Learned estimates of DFT results for materials that may not exist (not calculations)

At the ML-DFT (r2SCAN) level, ZnCu6SiRhAu [P1] shows a mean sound speed of 2.47 km/s.
According to ML-DFT (r2SCAN), Cu₂Pd₅In [No. 139] has a mean sound speed of 2.40 km/s.
According to ML-DFT (r2SCAN), Co₄CaB [No. 191] has a mean sound speed of 3.46 km/s.
At the ML-r2SCAN+rVV10 level, Ag₂PPdSe₄ [No. 1] shows a mean sound speed of 1.71 km/s.
At the ML-DFT (r2SCAN) level, W₂Rh₃IrZn₂ [No. 12] shows a mean sound speed of 3.06 km/s.
At the ML-DFT (r2SCAN) level, Zn3In2Ga [Fmmm] shows a mean sound speed of 1.83 km/s.
According to ML-DFT (r2SCAN), ZrSr₂Y [No. 12] has a mean sound speed of 2.08 km/s.
At the ML-r2SCAN+U+rVV10 level, C₂₂H₃₄CoN₂O₂₀Zn [No. 2] shows a mean sound speed of 2.70 km/s.
According to ML-DFT (r2SCAN), MnW₂Rh₂ [No. 139] has a mean sound speed of 3.18 km/s.
At the ML-DFT (r2SCAN) level, AlZn₆Ag₂ [No. 15] shows a mean sound speed of 2.34 km/s.
According to ML-DFT (r2SCAN), Pd₃K₂O₄ [No. 156] has a mean sound speed of 2.37 km/s.
According to ML-DFT (r2SCAN), PdBa₄P₂ [No. 122] has a mean sound speed of 2.07 km/s.
According to ML-DFT (r2SCAN), Pd₃Zn₂O₈ [No. 12] has a mean sound speed of 2.75 km/s.
According to ML-DFT (r2SCAN), CuBaP₂O₇ [No. 14] has a mean sound speed of 3.18 km/s.
According to ML-DFT (r2SCAN), InZn₃Ca [No. 67] has a mean sound speed of 2.38 km/s.
At the ML-DFT (r2SCAN) level, Pt₂Mg₃Sc₂ [No. 12] shows a mean sound speed of 2.49 km/s.